{"compound": "ScCrN2", "space_group": "R-3m", "method": "ML-r2SCAN meta-GGA", "electronic contribution to the dielectric constant": 11}
{"compound": "ZnIn2Ga2Se5S2 (10-1)", "space_group": "P21", "method": "ML-r2SCAN meta-GGA", "valence band maximum below the vacuum level [eV]": 6.2}